Ca₃Pt₄Ga₄ [I-43m] by ML-r2SCAN → E_f -0.92 eV/atom